At the ML-r2SCAN+rVV10 level, O6PtSr4 (space group R-3c) shows a cohesive energy of 5.39 eV/atom.

At the ML-r2SCAN+U+rVV10 level, Rb3Pa2Cl9 (space group P63/mmc) shows a Debye temperature of the mean phonon frequency of 228 K.

At the ML-r2SCAN+rVV10 level, the Pd(111) (Fm-3m)/Ti3AlC2(0001) (P63/mmc) interface shows a contact potential of 0.51 eV.

At the ML-r²SCAN level, Al8EuGa8Mg7O32 (space group C2) shows a lead of parallel spins over the best other order of -1 meV per magnetic atom.